Estimated by a model fitted to DFT

{"formula": "Pm-3m TmTl(111) on P6/mmm ZrB2(10-11)", "xc": "ML-r2SCAN+rVV10", "work of separation [J/m²]": 2.5}
{"formula": "film of cubic Rb2PtCl6(110) on tetragonal RuIn3(101)", "xc": "ML-r2SCAN+rVV10", "work of separation [J/m²]": 1.1}
{"formula": "Ca(111)/B-ended TaB2(0001) stack", "xc": "ML-r2SCAN+rVV10", "remark": "this method has passed no lab check, and failed one on pairs that react", "work of separation [J/m²]": 3}
{"formula": "P-3m1 Ti2O(10-10) on Pm-3m Sc3InN(110)", "xc": "ML-r2SCAN+rVV10", "work of separation [J/m²]": 2.8}